Surrogate-model predictions for possibly hypothetical materials:

[ML-DFT-r2SCAN] V4PdB2As (P-6m2): elastic stiffness constant C12 = 143 GPa
[ML-r2SCAN+U and HSE06] Bi3NiO7 (Pm, No. 6): elastic stiffness constant C12 = 73 GPa
[ML-DFT-r2SCAN] Co5Si3 (Cmmm, No. 65): elastic stiffness constant C12 = 165 GPa
[ML-r2SCAN+rVV10 and r2SCAN] Sr2MgBi2 (Cmc21): elastic stiffness constant C12 = 24 GPa
[ML-r2SCAN+rVV10] C7H9FeNO7Sn2 (P-1, No. 2): elastic stiffness constant C12 = 12 GPa
[ML-r2SCAN+U] CrHfTaO6 (P42nm, No. 102): elastic stiffness constant C12 = 207 GPa
[ML-DFT-r2SCAN] Y3Mg2CrS8 (R-3m, No. 166): elastic stiffness constant C12 = 53 GPa
[ML-DFT-r2SCAN] LaGd6YO14 (Cmcm, No. 63): elastic stiffness constant C12 = 101 GPa
[ML-r2SCAN+U] LiNiP3O9 (P212121, No. 19): elastic stiffness constant C12 = 48 GPa
[ML-DFT-r2SCAN] Ir2Ga3Al3 (Pmmm, No. 47): elastic stiffness constant C12 = 118 GPa
[ML-DFT-r2SCAN] HgW6S8 (R-3): elastic stiffness constant C12 = 45 GPa
[ML-r2SCAN and PBEsol+U] NaV5Cu4Si2SbS15 (P2221, No. 17): elastic stiffness constant C12 = 41 GPa